Estimates for ideal, clean interfaces

We ran estimated r2SCAN+rVV10 on Fm-3m Li2O(111) on P-3m1 SnSe2(0001) and found that its ideal work of separation (W_sep) is 0.33 J/m2.

When Pm-3m HfIr3(110)/Pnma antimony trisulfide (101) is calculated with estimated r2SCAN+rVV10 (remark: this method failed a lab check: work of separation), the ideal work of separation (W_sep) is 2.76 J/m2.

We ran estimated r2SCAN+rVV10 on Pm-3m AuZn(110) on P63/mmc Ti(10-11) and found that its ideal work of separation (W_sep) is 3.49 J/m2.

We ran estimated r2SCAN+rVV10 on R-3c CaCO3(10-14) on P-62m CaAgAs(10-10) and found that its ideal work of separation (W_sep) is 0.87 J/m2.

When P63mc MgTe(10-10) on P-3m1 SnSe2(0001) is calculated with estimated r2SCAN+rVV10, the ideal work of separation (W_sep) is 0.22 J/m2.

When P63/mcm Zr5Al3C(10-11) on Fm-3m Ir(100) is calculated with estimated r2SCAN+rVV10, the ideal work of separation (W_sep) is 5.64 J/m2.

When Pm-3m Ba3SnO(100)/P6_3/mmc titanium aluminum carbide 312 (0001) is calculated with estimated r2SCAN+rVV10, the ideal work of separation (W_sep) is 2.06 J/m2.

We ran estimated r2SCAN+rVV10 on TiAl(101) on C(001) (diamond structure) (remark: this method failed its lab check) and found that its separation work is 3.94 J/m2.

When Pnnm iron diarsenide (101)/Pnma strontium stannate (010) is calculated with estimated r2SCAN+rVV10, the ideal work of separation (W_sep) is 1.98 J/m2.

When Pm-3m YAg(111)/P6_3/mmc vanadium phosphide (10-10) is calculated with estimated r2SCAN+rVV10, the ideal work of separation (W_sep) is 2.58 J/m2.

When P6/mmm YGa2(0001)/P6_222 tantalum digermanide (10-11) is calculated with estimated r2SCAN+rVV10, the ideal work of separation (W_sep) is 3.05 J/m2.

We ran estimated r2SCAN+rVV10 on R-3m arsenic(0001)/Pnma strontium hydride (001) (remark: this method failed a lab check: work of separation) and found that its ideal work of separation (W_sep) is 0.53 J/m2.

We ran estimated r2SCAN+rVV10 on I4/mmm molybdenum disilicide (001)/C2/m indium disilicate (010) (remark: this method failed a lab check: work of separation) and found that its ideal work of separation (W_sep) is 2.53 J/m2.

We ran estimated r2SCAN+rVV10 on Fm-3m hafnium carbide (100)/P3_121 germanium dioxide (01-11) (remark: this method failed a lab check: work of separation) and found that its ideal work of separation (W_sep) is 1.87 J/m2.

When Pnma Pt2Ge3(100) on R-3m MoB2(10-11) is calculated with estimated r2SCAN+rVV10, the ideal work of separation (W_sep) is 3.54 J/m2.

We ran estimated r2SCAN+rVV10 on Cmc2_1 strontium bismuth tantalate (100)/P-4m2 InGaP2(001) [zincblende (100)] and found that its ideal work of separation (W_sep) is 1.44 J/m2.

When Pm-3m Ti3AlN(110) on R-3m KSmS2(10-14) is calculated with estimated r2SCAN+rVV10 (remark: this method failed a lab check: work of separation), the ideal work of separation (W_sep) is 1.79 J/m2.

We ran estimated r2SCAN+rVV10 on P6_3/mmc hafnium(10-10)/P4/mmm PdHg(101) and found that its ideal work of separation (W_sep) is 3.59 J/m2.

We ran estimated r2SCAN+rVV10 on I4/mcm Ba3SiO5(110) on Cmc21 K2Se3(010) and found that its ideal work of separation (W_sep) is 0.92 J/m2.

We ran estimated r2SCAN+rVV10 on P-3m1 silicon ditelluride (0001)/F-43m boron arsenide (111)B (remark: this method failed a lab check: work of separation) and found that its ideal work of separation (W_sep) is 1.03 J/m2.

We ran estimated r2SCAN+rVV10 on P63/mmc Hf(10-11) on Pnma PtGe(101) and found that its ideal work of separation (W_sep) is 4.05 J/m2.

We ran estimated r2SCAN+rVV10 on P4/mbm Hf3Ge2(111) on R-3m MgCN2(01-12) (remark: this method failed a lab check: work of separation) and found that its ideal work of separation (W_sep) is 1.14 J/m2.

We ran estimated r2SCAN+rVV10 on Im-3m W(111) on Im-3m Na(110) and found that its ideal work of separation (W_sep) is 1.47 J/m2.

We ran estimated r2SCAN+rVV10 on P6_3/mmc titanium monoselenide (10-10)/Pm-3m LaPb3(100) and found that its ideal work of separation (W_sep) is 1.04 J/m2.

When I4/m Nb4N5(001) on I4/mcm V5Si3(100) is calculated with estimated r2SCAN+rVV10, the ideal work of separation (W_sep) is 3.42 J/m2.

When CuAu(101) deposited on ruthenium diboride-type osmium diboride (210) is calculated with estimated r2SCAN+rVV10 (remark: this method has passed no lab check, and failed one on pairs that react), the separation work is 2.72 J/m2.

When Im-3m chromium(100)/C2/m HgCdO2(100) is calculated with estimated r2SCAN+rVV10 (remark: this method failed a lab check: work of separation), the ideal work of separation (W_sep) is 3.26 J/m2.

We ran estimated r2SCAN+rVV10 on Os(0001) on LaGaO3(100) (orthorhombic perovskite structure) (remark: this method failed a lab check: a work of adhesion's change between two substrates) and found that its separation work is 1.6 J/m2.

When P6_3/mmc zirconium(0001)/Fm-3m calcium(110) is calculated with estimated r2SCAN+rVV10, the ideal work of separation (W_sep) is 1.7 J/m2.

When Im-3m vanadium(100)/P-3m1 BaMg2Sb2(0001) is calculated with estimated r2SCAN+rVV10 (remark: this method failed a lab check: work of separation), the ideal work of separation (W_sep) is 1.76 J/m2.

When C2/m Ni3Sn4(100)/Cmcm titanium disilicide (010) is calculated with estimated r2SCAN+rVV10, the ideal work of separation (W_sep) is 2.97 J/m2.

When P-6m2 MoP(10-11) on P42/mnm TaO2(100) is calculated with estimated r2SCAN+rVV10, the ideal work of separation (W_sep) is 1.78 J/m2.